All values below are estimates from a machine-learned model of what the named method would give, not calculations or measurements. Some random noise has been added.

Estimated interfacial dopant segregation energy for a single In atom replacing Si at the Si(001) face beneath a layer of Hf5Ge3 (Mn5Si3 type) (remark: an idealized interface) (ML-predicted r2SCAN): -1.4 eV.
The entry for Mo at an interstitial site where YGe (CrB type) meets Si(110) (remark: an idealized interface) records the ML-predicted r2SCAN segregation energy (negative when the best interface site is more stable than a site inside the semiconductor) as about -3.0 eV.
The ML-predicted r2SCAN minimum segregation energy (interface minus semiconductor interior, at the most favourable site) for a single H interstitial at the TiPt3/Si(001) interface (remark: an idealized interface) is -0.9 eV.
When Mo at an interstitial site located at the SiGe(110)/Lu boundary (remark: an idealized interface) is treated with ML-predicted r2SCAN, the best-site segregation energy (interface minus semiconductor interior) is -2.1 eV.
The ML-predicted r2SCAN data give the segregation energy per atom (most stable interface position minus a position inside the semiconductor) for vanadium at an interstitial site at the interface between ScNi2Ga and Si(111) (remark: an idealized interface) as -2.1 eV.
For a system consisting of an interface between Cu and Si(111) containing interstitial Hf (remark: an idealized interface), the ML-predicted r2SCAN minimum segregation energy (interface minus semiconductor interior, at the most favourable site) is -1.2 eV.
Property: interface segregation energy (lowest-energy interface site minus semiconductor bulk site); system: a substitutional N atom at the Si(110) face beneath a layer of NiAl (remark: an idealized interface); ML-predicted r2SCAN value: -2.34 eV.
